Machine-learning estimates, not calculations

Crystal & Theory & Remark & Work of separation [J/m²] \\
\hline
NiAl(110) on B-terminated TiB2(0001) (aluminium diboride type) & ML-r²SCAN+rVV10 & this method has passed no lab check, and failed one on pairs that react & 3.89 \\